Rb2HfO2F2 (I4/mmm), (116) surface, from the bulk band edges by ML-r²SCAN => E_vac − E_VBM 4.1 eV
cesium cobalt sulfide (Cs2Co3S4) (Ibam, No. 72) by ML-r2SCAN and HSE06 => ion-clamped dielectric constant 4.9
Y in the Al matrix (T = 450 K) by ML-r²SCAN => GB segregation free energy -0.9 eV
amorphous 48.5BaO-22Nb2O5-15.2Y2O3-14.4Sc2O3 (mol%) by ML-r2SCAN+rVV10 (remark: a learned potential made the glass) => elastic modulus (E) 70 GPa
thallium(I) orthovanadate (I-42m, No. 121) by ML-r²SCAN => ion-clamped dielectric constant 5.2
amorphous SiO2/HfO2 with a mixed-oxide dipole layer (75% Pa, 25% Ti) by ML-r²SCAN (remark: a learned potential made the glass; this method failed a lab check; the HfO2 is largely crystalline) => Vth shift -0.18 V
barium silver antimonide (BaAgSb) (P6_3/mmc, No. 194), Te dopant on a Sb site, in the growth that favours it most by ML-r2SCAN+rVV10 with HSE06 band edges (remark: further charges may be stable) => formation energy with the Fermi level at midgap 1.3 eV
Ti7Ba45 intermetallic (C2/m, No. 12), Ba–Ti antisite pair, charge: 0 by ML-r²SCAN => swap energy ΔE_swap for two nearby atoms 0.9 eV
magnesium fluoride (P4_2/mnm, No. 136) by ML-HSE => ion-clamped dielectric constant 1.9
amorphous Te57La20Bi12W11 oxide by ML-r2SCAN+rVV10 (remark: a learned potential made the glass) => density ρ 6.1 g/cc
calcium chromium tungsten oxide (Ca3Cr6WO22) (P2_1/c, No. 14) by ML-r2SCAN+U => hole effective mass 16 m_0
Am7Mn intermetallic (R-3, No. 148) by ML-r²SCAN => unscreened plasma frequency 1.6 eV
Ca(111) on B-terminated ZrB2(0001) by ML-r2SCAN+rVV10 (remark: this method failed a lab check) => interfacial cleavage energy 3.9 J m⁻²
GaZn2PN4 (110) surface (Pmn2_1, No. 31), from the bulk band edges by ML-r²SCAN => E_vac − E_VBM 5.4 eV
amorphous Ni44Co35P21 by ML-r²SCAN (remark: a learned potential made the glass) => energy of formation ΔEf -0.2 eV/atom
RuAl(110) on CaMoO4(112) by ML-r2SCAN+rVV10 (remark: this method failed a lab check) => interfacial cleavage energy 0.9 J m⁻²
mercury beryllium oxide (HgBeO2) (R-3m, No. 166) by ML-r²SCAN => ion-clamped dielectric constant 5.3
β-Al0.75In0.5Ga0.75O3/β-Al2O3 heterojunction grown on β-AlGaO3(−201) by an ML model of a dielectric-dependent hybrid+SOC (remark: this method failed a lab check) => barrier height for holes going from β-Al0.75In0.5Ga0.75O3 to β-Al2O3 0.9 eV
monolayer ZrNCl in contact with PdBi2 by ML-r2SCAN+rVV10 with HSE06 band edges (remark: this method failed a lab check) => electron injection barrier 0.1 eV
ZrNi2Ga on GaP(001) by ML-r2SCAN with HSE06 band edges (remark: this method failed a lab check) => electron injection barrier 1.0 eV
magnesium iridium aluminum silicide (Mg4Ir2AlSi) (P-6m2, No. 187), Si–Mg antisite pair, charge: 0 by ML-r²SCAN => swap energy ΔE_swap for two nearby atoms 1.2 eV
lanthanum hafnium nitride (LaHf2N3) (P-3m1, No. 164) by ML-r²SCAN => bulk modulus B 218 GPa
BaZrGeO5 (C2/c), (001) surface by ML-r²SCAN => surface energy γ 1.0 J m⁻²
amorphous As55Mg21Sc19La5 oxide by an ML model of a learned potential => density ρ 3.9 g/cc
ScCu2Ga on InGaP2(110) by ML-r2SCAN with HSE06 band edges (remark: this method failed a lab check) => electron injection barrier 0.6 eV
Ag2VO2(AsO4) (P-1), Si on V's site by ML-r2SCAN with HSE06 band edges (remark: further charges may be stable) => ε(+1/0) − Ev 0.5 eV
P4/nmm SnO(001) on I-42d CuInS2(103) by ML-r2SCAN+rVV10 with HSE06 band edges => barrier height for holes going from SnO to CuInS2 0.5 eV
Zn2SnO4(010) (Imma) [spinel (110)]/CaSc2O4(100) (Pnma), fit 4 by ML-r2SCAN+rVV10 (remark: this method failed a lab check) => work of separation (WoS) 1.8 J m⁻²
B2TiSe5 (Cmcm), (110) surface by ML-r2SCAN+rVV10 => E_vac − E_VBM 5.5 eV
TbTe(100) (Fm-3m) on RhB4(100) (Pnma) by ML-r2SCAN+rVV10 with HSE06 band edges (remark: this method failed a lab check; 4f levels left out) => electron injection barrier 0.9 eV
amorphous Hf38Nb28Zr23Mo11 oxide by ML-r2SCAN+rVV10 (remark: a learned potential made the glass) => elastic modulus (E) 108 GPa
AgVO5P (P2_1/c, No. 14) by ML-r2SCAN+U and HSE06 => ε(0) 13